We used a machine-learned model to estimate what the named method would give for every value below; these are not calculations or measurements. Some random noise has been added.

The ML-HSE06 value of the association energy (neutral defects, positive if bound) for the B_i-Mn_i associate in aluminum arsenide (AlAs) is 2.89 eV.
Note that the ML-HSE06 E_bind (positive if bound) for neutral defects for a C self-interstitial complexed with Bi replacing C (C_i–Bi_C) in 3C-SiC is 0.8 eV.
Question: For the Cl_i defect bound to a complex of one vacancy and three Si on adjoining lattice sites in Ge (germanium) (remark: all defects neutral), what is the binding energy of the added interstitial in ML-HSE06? Answer: 2.65 eV.
For a layer of Pd(001) on a substrate of Sr-terminated SrSnO3(010) with an amount of titanium equivalent to 0.89 ML sandwiched between them (remark: not checked against measurements), we find the ML-r2SCAN relaxed separation work (lower of the values for leaving the impurity on the film or on the substrate) to be about 2.35 J/m^2.
Q: What is the ML-r2SCAN relaxed work of separation for the Ag(111)/N-terminated Ta2N(11-21) interface with 0.27 ML of nitrogen (remark: not checked against measurements)? A: 0.8 J/m^2.
When Ta2C(01-11) covered first with 1.4e15 zirconium atoms per square centimetre and then with Sb(0001) (remark: this method has passed no lab check, and failed one on pairs that react) is treated with ML-r2SCAN+rVV10, the relaxed work of separation (cost per unit area of detaching the film, with the impurity on the more favourable face) is 3.09 J/m^2.
If ML-r2SCAN is used for TiN(001) on WSi2(001) with nitrogen impurities at 1.5e15 cm⁻² trapped beneath the film (remark: not checked against measurements), the resulting relaxed work of separation (cost per unit area of detaching the film, with the impurity on the more favourable face) is 0.89 J/m^2.
The short answer is that the ML-HSE06 binding energy (positive if they attract) (between neutral defects) for the oxygen-hafnium pair (O$_\text{i}$–Hf$_\text{Ge}$) in diamond-cubic Ge (Fd-3m) is 1.88 eV.
The complex binding energy for neutral defects (energy released on pairing) that ML-HSE06 assigns to P on Al's site next to interstitial Pt in theta-Al2O3 (C2/m) is 1.8 eV.
As for Ca-terminated CaSnO3(010) covered first with nitrogen impurities at 2.1e14 cm⁻² and then with Ag(111) (remark: not checked against measurements), the relaxed separation work with ML-r2SCAN comes out at 0.66 J/m^2.
Using ML-HSE06, we find that the binding energy E_b for neutral pair from neutral constituents (energy released on pairing) for bromine substituting for sulfur adjacent to iron in an interstitial position in 2H-WS2 is -0.29 eV.
The ML-r2SCAN+rVV10 interfacial work of separation for Bi(0001) bonded to NiSi(111) with 8.8 atoms/nm² of magnesium in between (remark: this method has passed no lab check, and failed one on pairs that react) is 1.2 J/m^2.
For reference, the ML-r2SCAN segregation energy (negative when the best interface site is more stable than a site inside the semiconductor) for the gold interstitial at the boundary between SiGe(110) and a film of Nb3Ge (remark: an idealized interface) is about -2.75 eV.
Modelling Ni on Ge's site next to interstitial Mn in diamond-cubic Ge (Fd-3m) with ML-HSE06, one finds that the pair binding energy for neutral defects (energy released on pairing) is 2.2 eV.
In the case of Bi(0001) deposited over 1.3e15 atoms/cm² of chlorine on NbO(110) (remark: not checked against measurements), the relaxed work of separation (cost per unit area of detaching the film, with the impurity on the more favourable face) from ML-r2SCAN is 0.7 J/m^2.
Method: ML-r2SCAN; property: interface segregation energy (referenced to the dopant inside the semiconductor, negative if the best interface site attracts it); structure: the YSb/Ge(001) interface with substitutional indium on the Ge site (remark: an idealized interface); value: -0.99 eV.
